Crystal  Theory  Remark  Hole barrier from the first layer into the second [eV]
Ba0.5Ca0.5HfO3/PbZr0.75Sn0.25O3 interface, pseudomorphic on KNbO3(001)  an ML model of a dielectric-dependent hybrid+SOC  this method failed a lab check  -1.07